Estimated by a model fitted to DFT

ML-r²SCAN+rVV10 predicts that P-3m1 Ag2F (10-10)/P42/mnm TiO2 (100) (remark: this method failed a lab check: work of separation) has a work of interfacial separation of 0.97 J/m².
ML-r²SCAN+rVV10 predicts that Ca(001) on Si3N4(10−10) (α-silicon nitride structure) (remark: this method failed its lab check) has a work of separation (WoS) of 2.82 J/m².
ML-r²SCAN+rVV10 predicts that P63/mmc MnSb (10-10)/R-3m KLaO2 (10-14) (remark: this method failed a lab check: work of separation) has a work of interfacial separation of 0.42 J/m².
ML-r²SCAN+rVV10 gives Fm-3m Rb2TeCl6(111) on Immm Li2PdO2(001) a work of interfacial separation of 0.38 J/m².
ML-r²SCAN+rVV10 predicts that Pm-3m ScPt3 (110)/P63/mmc Mg (10-11) has a work of interfacial separation of 3.9 J/m².
ML-r²SCAN+rVV10 predicts that Fm-3m ScB12 (110)/Fm-3m ZrB12 (110) has a work of interfacial separation of 6.03 J/m².
ML-r²SCAN+rVV10 gives P-4m2 InGaSb2(112) [zincblende (110)] on F-43m BN(110) a work of interfacial separation of 0.31 J/m².
ML-r²SCAN+rVV10 gives Pm-3m Fe4N (100)/P-3m1 MgO2H2 (0001) (remark: this method failed a lab check: work of separation) a work of interfacial separation of 0.34 J/m².
ML-r²SCAN+rVV10 predicts that Fd-3m LiZn(111) on Pbcm PbO(100) (remark: this method failed a lab check: work of separation) has a work of interfacial separation of 0.52 J/m².
ML-r²SCAN+rVV10 predicts that I4/mcm Co2B(110) on Pm-3m LaCd(110) has a work of interfacial separation of 3.55 J/m².
ML-r²SCAN+rVV10 gives P4/nmm SrHCl (001)/I-42m Cu2CdGeSe4 (001) a work of interfacial separation of 0.4 J/m².
ML-r²SCAN+rVV10 gives Im-3m Ta(110) on Pnma SrCaSi(001) (remark: this method failed a lab check: work of separation) a work of interfacial separation of 2.02 J/m².
ML-r²SCAN+rVV10 gives Fm-3m Pt (111)/Fm-3m Co2MnGe (111) a work of interfacial separation of 4.6 J/m².
ML-r²SCAN+rVV10 gives Im-3m V (100)/R-3m RbLuS2 (0001) (remark: this method failed a lab check: work of separation) a work of interfacial separation of 0.28 J/m².
ML-r²SCAN+rVV10 gives Fm-3m PaN(111) on Fd-3m Mg2GeO4(111) (remark: this method failed a lab check: work of separation) a work of interfacial separation of 4.4 J/m².
ML-r²SCAN+rVV10 gives I4/mmm VNi3(112) on Pm-3m Ni3Si(110) a work of interfacial separation of 4.55 J/m².